{"compound": "Al2 La5 Ru1", "space_group": "Pbam, No. 55", "method": "ML-DFT (r2SCAN)", "CIELAB lightness L*": 80}
{"compound": "Pd8BZr2", "space_group": "C2/m", "method": "ML-DFT (r2SCAN)", "CIELAB lightness L*": 77}
{"compound": "Er2 Ga3 Pt9", "space_group": "Cmcm, No. 63", "method": "ML-DFT (r2SCAN)", "CIELAB lightness L*": 79}
{"compound": "In2 Pt1 Ru1", "space_group": "Fm3̄m, No. 225", "method": "ML-DFT (r2SCAN)", "CIELAB lightness L*": 74}
{"compound": "Ca2 Mg1 Pt3 Sc4", "space_group": "P4̄m2, No. 115", "method": "ML-DFT (r2SCAN)", "CIELAB lightness L*": 78}
{"compound": "P2 Pd8 Sn1", "space_group": "C2/m, No. 12", "method": "ML-DFT (r2SCAN)", "CIELAB lightness L*": 78}
{"compound": "Al1 Cu5 La12", "space_group": "P4̄, No. 81", "method": "ML-DFT (r2SCAN)", "CIELAB lightness L*": 84}
{"compound": "Au2 C11 Sc8 Sn2 Y1", "space_group": "P6̄m2, No. 187", "method": "ML-DFT (r2SCAN)", "CIELAB lightness L*": 70}
{"compound": "NdCuAl3", "space_group": "I4mm", "method": "ML-DFT (r2SCAN)", "CIELAB lightness L*": 80}
{"compound": "Al12 Ca8 P5 S13", "space_group": "I4̄m2, No. 119", "method": "ML-r²SCAN+rVV10", "CIELAB lightness L*": 45}
{"compound": "B3 Cu12 La8 Mn1 Ni4 Zn4", "space_group": "R3m, No. 160", "method": "ML-DFT (r2SCAN)", "CIELAB lightness L*": 80}
{"compound": "SrLaZr2O6", "space_group": "I-42m", "method": "ML-r²SCAN+U", "CIELAB lightness L*": 30}
{"compound": "Ag4 Pd1 V4", "space_group": "I4/mmm, No. 139", "method": "ML-DFT (r2SCAN)", "CIELAB lightness L*": 82}
{"compound": "Cs7Mg14Ta5Al21Zn", "space_group": "P4/mmm", "method": "ML-DFT (r2SCAN)", "CIELAB lightness L*": 78}
{"compound": "Ca2 Fe3 W1", "space_group": "Pmma, No. 51", "method": "ML-DFT (r2SCAN)", "CIELAB lightness L*": 76}
{"compound": "Ag2 Hf2 Nb1", "space_group": "C2/m, No. 12", "method": "ML-DFT (r2SCAN)", "CIELAB lightness L*": 79}
{"compound": "Mn1 Ru1 Sn1", "space_group": "P2₁/m, No. 11", "method": "ML-DFT (r2SCAN)", "CIELAB lightness L*": 77}
{"compound": "Ba1 Ca1 Fe3 Pd3", "space_group": "R3̄m, No. 166", "method": "ML-DFT (r2SCAN)", "CIELAB lightness L*": 76}
{"compound": "Ag2 Ca2 Pd6 Sc1 Yb2", "space_group": "R3m, No. 160", "method": "ML-DFT (r2SCAN)", "CIELAB lightness L*": 79}
{"compound": "Hf8Zn3CoGeRh3", "space_group": "P2/m", "method": "ML-DFT (r2SCAN)", "CIELAB lightness L*": 77}
{"compound": "Ca2 Pt3", "space_group": "Cmce, No. 64", "method": "ML-DFT (r2SCAN)", "CIELAB lightness L*": 73}
{"compound": "C2 O6 Pt1 Sc9", "space_group": "Fddd, No. 70", "method": "ML-DFT (r2SCAN)", "CIELAB lightness L*": 69}
{"compound": "Al5 Ge1 Rh6", "space_group": "Cmmm, No. 65", "method": "ML-DFT (r2SCAN)", "CIELAB lightness L*": 72}
{"compound": "FeNi2LiC", "space_group": "Cc", "method": "ML-DFT (r2SCAN)", "CIELAB lightness L*": 77}